Estimated by a model fitted to DFT

crystal	symmetry	system	theory	result
corundum (Al2O3)	-	first-neighbour pair formed by the K interstitial and the Ca-on-Al substitution	ML-HSE06	binding energy when E_F lies at the conduction band's bottom 0.2 eV
4H-SiC	-	substitutional P on the C site immediately neighbouring a vacancy left by a missing Si atom	ML-HSE06	complex binding energy with E_F at the conduction band's bottom 3.77 eV
wurtzite GaN	-	Hf substituting for Ga immediately neighbouring Mg on the Ga sublattice	surrogate HSE06	neutral complex dissociation energy 3.61 eV
HfZrO4	Pc	Ga_Zr substitutional defect directly beside a single Cu atom replacing Zr, an ordered alloy	estimated HSE06	pair binding energy for a Fermi level at mid-gap 0.06 eV
wurtzite AlN	P63mc	Al on the N site next to Ca in place of one Al atom	surrogate HSE06	binding energy (positive if they attract) (Fermi level at the conduction band's bottom) -0.85 eV
InGaZnO4	P2/m	complex of substitutional scandium on the gallium sublattice and tungsten on the indium site, an ordered alloy	surrogate HSE06	binding energy (Fermi level at the valence band's top) 0.09 eV
wurtzite BeO	-	nearest-neighbour pair of As occupying one O site and Hf on the Be sublattice	ML-predicted HSE06	binding energy (positive if they attract) (As_O(+1) + Hf_Be(+2) → As_O–Hf_Be(+3)) -0.79 eV
litharge-type SnO	-	nearest-neighbor pair of Mn on the Sn site and substitutional La on the Sn sublattice	ML-estimated HSE06	pair binding energy for a Fermi level at the valence band's top 0.17 eV
germanium	-	one Ga atom in place of a host Ge atom and interstitial Cu on neighbouring sites	estimated HSE06	binding energy (positive if they attract) (Ga_Ge(-1) + Cu_i(+1) → Ga_Ge–Cu_i(0)) 0.41 eV
cubic In2O3	-	carbon on the indium site paired with hafnium on the indium site	estimated HSE06	binding energy for E_F pinned at mid-gap 0.16 eV
bulk 2H-WSe2	-	Sn atom occupying a W site beside C in place of one Se atom	surrogate HSE06	binding energy (positive if they attract) (Fermi level at the conduction band's bottom) -0.81 eV
monoclinic HfO2	P21/c	nearest-neighbour configuration of substitutional Ba on the Hf site and the Cd-on-Hf substitution	ML-estimated HSE06	fixed-charge binding energy for Ba_Hf(0) + Cd_Hf(-1) → Ba_Hf–Cd_Hf(-1) 1.33 eV